## YVO4 (I41/amd), (100) surface
ML-DFT-r2SCAN results
ionization potential: 7.6 eV